Learned estimates of DFT results:

Within ML-r²SCAN + SOC, LiPdF5 (space group C2/c) is found to have a conduction-band spin splitting Δc of 0.0 meV.

Within ML-r²SCAN + SOC, C11H8Br3O7Re (space group No. 2) is found to have a conduction-band spin splitting Δc of 0.0 meV.

K4ZnSb2 (space group No. 166) was studied in ML-r²SCAN + SOC, where its conduction-band spin splitting Δc equals 0.0 meV.

Within ML-r²SCAN + SOC, Cs2Hg3Bi5Se6F11 (space group P21/c) is found to have a conduction-band spin splitting Δc of 0.0 meV.

Within ML-r²SCAN + SOC, KNa2Ti3Cu3S9 (space group No. 12) is found to have a conduction-band spin splitting Δc of 0.0 meV.

Rb4Mg3H10 (space group No. 64) was studied in ML-r²SCAN + SOC, where its conduction-band spin splitting Δc equals 0.0 meV.

MgSn2Se4 (space group No. 5) was studied in ML-r²SCAN + SOC, where its conduction-band spin splitting Δc equals 1.0 meV.

Within ML-r²SCAN + SOC, Al5P3Se2O (space group Pmm2) is found to have a conduction-band spin splitting Δc of 0.0 meV.

Within ML-r²SCAN + SOC, Sr2BaWN4 (space group No. 31) is found to have a conduction-band spin splitting Δc of 0.1 meV.

Within ML-r²SCAN + SOC, Rb5AgAs2 (space group No. 194) is found to have a conduction-band spin splitting Δc of 0.0 meV.

C6H8RbV3Te2 (space group No. 197) was studied in ML-r²SCAN + SOC, where its conduction-band spin splitting Δc equals 0.3 meV.

Within ML-r²SCAN + SOC, H15C13SN3Cl2O (space group No. 2) is found to have a conduction-band spin splitting Δc of 0.0 meV.

Within ML-r²SCAN + SOC, BaGeOS (space group No. 62) is found to have a conduction-band spin splitting Δc of 0.0 meV.

CaZnInAgS4 (space group No. 13) was studied in ML-r²SCAN + SOC, where its conduction-band spin splitting Δc equals 0.0 meV.

Fr3La(AsS4)2 (space group No. 164) was studied in ML-r²SCAN + SOC, where its conduction-band spin splitting Δc equals 0.0 meV.

Within ML-r²SCAN + SOC, SrCaCdP2 (space group No. 36) is found to have a conduction-band spin splitting Δc of 0.0 meV.